Estimates from a network trained on simulations for real and hypothetical materials.

We ran ML-r2SCAN on Sc9YIn2 (P4/mmm) and found that its elastic constant (C12) is 41 GPa.